{"formula": "Ag", "sg": "Fm-3m", "case": "single iridium impurity atom", "xc": "ML-DFT-r2SCAN", "heat of solution from its element [eV]": 1.64}